Ru₄CaGe₃ [P4/mmm] | ML-r2SCAN | interband ε2 (2 eV): 11.6
Y₁₅P₄Ru₃Rh₈ [P4₂/mmc] | ML-r2SCAN | interband ε2 (2 eV): 13.0
Zn₃Au₄Ti₂ [C2/m] | ML-r2SCAN | interband ε2 (2 eV): 20.2
Pd₃Ni₃Ti₂ [Pmmm] | ML-r2SCAN | interband ε2 (2 eV): 51.1
La4Bi4IrPd [P4/nmm] | ML-r2SCAN | interband ε2 (2 eV): 13.7
Mo₃Sn₁₂CaBa₄ [R3m] | ML-r2SCAN | interband ε2 (2 eV): 19.4
Ni₄AlY₂P₅ [Pmna] | ML-r2SCAN | interband ε2 (2 eV): 15.0
Ni₄PtPd₃ [Immm] | ML-r2SCAN | interband ε2 (2 eV): 18.8